Estimates, from a fitted model

For each compound: ML-estimated Young's modulus [GPa]; ML-estimated bulk modulus [GPa]; ML-estimated volume per atom [Å³/atom]
K2Ta7H27N9: 45.9 28.6 10.3
Y0.97Lu0.03B5.7: 198 167 9.9
NiB2Mo5: 373 292 12.3
Si$_3$Mn$_4$Ti: 276 169 12.3
Sb$_{0.1152}$Bi$_{1.8048}$Ti$_2$O$_{6.88}$: 138 110 12.7
Al$_6$P: 104 81 18.2
HfCs: 14.8 11.7 47
Cu$_2$S$_{0.85}$Se$_{0.15}$: 61 89 15.3
Zr$_6$V$_4$C$_7$N$_3$: 394 235 11.4
IrMgNi: 175 166 14.4
Ta$_{0.99}$Nb$_{0.01}$O$_{0.927}$: 316 277 11.3
LiNbZnS$_4$: 58 45.8 20
La$_3$DyS$_3$N$_2$: 95 71 23
HfZrMoC3 (Fm-3m): 433 257 11.8
Co$_9$Ge: 208 176 11.4
LaCo4Sb12 (Im-3): 145 92 23